Task: estimate the ML-DFT (r2SCAN) result for the crystalline PtN–a-ZrO<sub>2</sub> interface, with 2 interfacial O atoms per nm² (remark: a learned potential made the glass; this method failed a lab check).
Answer: effective metal work function 4.93 eV

Task: estimate the ML-r2SCAN+rVV10 result for the (001) Ba<sub>2</sub>Sn surface (space group I4/mmm, #139).
Answer: specific surface energy 0.43 J/m^2

Task: estimate the ML-DFT (r2SCAN) result for Hf<sub>2</sub>Zr<sub>6</sub>C<sub>7</sub> (space group P4<sub>3</sub>32, #212).
Answer: formation energy per atom -1.01 eV per atom

Q: What does ML-r2SCAN+rVV10 give for C<sub>13</sub>H<sub>15</sub>ClINO<sub>2</sub> (space group P-1, #2)?
A: The valence-band hole effective mass is 8.4 m0.

Q: What does ML-r2SCAN+rVV10 give for the ScF<sub>3</sub>(110) [Pm-3m]/ScAlN<sub>2</sub>(110) [Pmc2<sub>1</sub>] [wurtzite (10-10)] interface (remark: this method failed a lab check)?
A: The separation work is 1.80 J/m^2.

Q: What does ML-r2SCAN with HSE06's shift give for amorphous 66.7Y<sub>2</sub>O<sub>3</sub>–13.5Al<sub>2</sub>O<sub>3</sub>–19.8ZrO<sub>2</sub> (mol%) (remark: a learned potential made the glass; this method failed a lab check)?
A: The predicted Tauc gap is 5.38 eV.

Task: estimate the ML-r2SCAN+rVV10 result for amorphous B39N29C32 at 2.477 g/cm³ (remark: a learned potential made the glass).
Answer: formation energy -0.28 eV per atom

Task: estimate the ML model of the study of adsorption in HSE06 (starting from r2SCAN's structures) result for the (0001) surface of Ta8TiNb3C2Se6 (space group R3m).
Answer: E<sub>ad</sub> of O using HSE06 -0.83 eV

Task: estimate the ML-RPBE result for the (104) Y<sub>4</sub>MgZn<sub>5</sub> surface (space group P4/mmm, #123).
Answer: N adsorption energy (RPBE) -1.50 eV

Q: What does ML-DFT (r2SCAN) give for the (100) TaZn surface (space group Pm-3m, #221)?
A: The specific surface energy is 2.24 J/m^2.

Task: estimate the ML model of a learned potential result for amorphous 51.4La<sub>2</sub>O<sub>3</sub>–28.8Al<sub>2</sub>O<sub>3</sub>–19.8SiO<sub>2</sub> (mol%).
Answer: specific mass 4.98 g/cc

Task: estimate the ML-r2SCAN+rVV10 result for 2L-Ca(OH)<sub>2</sub>(H<sub>2</sub>O) (remark: this method failed a lab check).
Answer: interfacial work of separation 0.580 J/m^2

Q: What does ML-r2SCAN+rVV10 give for C8H8BF2LiN2O4 (space group P21/m)?
A: The modulus of rigidity is 7.6 GPa.

Task: estimate the ML-hybrid DFT (HSE06) result for LaSbSe4 (space group Pc).
Answer: formation energy per atom -1.08 eV per atom

Q: What does ML-DFT (r2SCAN) give for the (001) calcium metasilicate surface (space group C2/m, #12) (from the bulk band edges)?
A: The VBM depth below vacuum is 6.40 eV.

Q: What does ML-r2SCAN+rVV10 give for amorphous Zn88Mg12 oxide (remark: a learned potential made the glass)?
A: The gravimetric density is 5.19 g/cc.